* Ho2 O1 S1 Se1 (#164): ML-r²SCAN electron band mass 0.71 m_e
* thortveitite-type Sc2Si2O7(111)/NiAl(110) interface: ML-r2SCAN+rVV10 (remark: this method failed a lab check) interfacial work of separation 0.82 J/m²
* face-centered cubic Ho, dilute Zr solute: ML-r²SCAN enthalpy of solution from the pure element 0.60 eV
* RbTiF4 (C2/c): ML-HSE estimated energy band gap 3.37 eV
* Ca1 Ge2 Zn5 (#71), (110) surface: ML-r²SCAN electron work function 3.68 eV
* Ca2 Sb2 Sr1 (#164), neutral strontium vacancy, Sr-rich: ML-r2SCAN+rVV10 defect formation energy 4.69 eV
* a-Te22Nb6.1Zr4.2O67.7: ML-r²SCAN (remark: a learned potential made the glass) ε(0) 22.7
* amorphous Hf41Ga33Cu26 oxide: ML-r2SCAN+rVV10 (remark: a learned potential made the glass) Young's modulus 118 GPa
* Bi2 O12 Sr2 Ti3 Zn1 (#35): ML-r2SCAN+U ε(0) 52.8
* Mo2 O7 Zn1 (#5), (20-1) surface: ML-GGA-PBEsol surface energy σ 0.29 J/m²
* Bi1 Sn6 Te8 Tl1 (#225): ML-r2SCAN+rVV10 ΔH_f -0.28 eV/atom
* Cr4Ga2CN (Pmc21), (012) surface: ML-RPBE O adsorption energy (RPBE) -0.79 eV